These calculated values have been blurred a little, so none is exact.

Entry for Pb in Au at 650 K: approximate r²SCAN segregation energy at the most favorable site = about -0.55 eV.
Turning to the cubic Ag$_{2}$O(110)/cubic Si(110) interface, the approximate r2SCAN+rVV10 with HSE06 band edges barrier height for electrons going from Si to Ag$_{2}$O amounts to -1.37 eV.
The barrier height for electrons going from OsSb$_{2}$ to Ca$_{3}$WO$_{6}$ that approximate r2SCAN+rVV10 with HSE06 band edges assigns to the monoclinic Ca$_{3}$WO$_{6}$(010)/orthorhombic OsSb$_{2}$(110) interface is 0.7 eV.
In this work, the ε(−/0) − E$_{v}$ for N on C's site next to a vacancy of C in C (Fd-3m) at the approximate HSE06 level is 2.83 eV.
Evaluating the barrier height for electrons going from BeTe to BaHI for P4/nmm BaHI(001) on F-43m BeTe(110) with approximate r2SCAN+rVV10 with HSE06 band edges gives 0.1 eV.
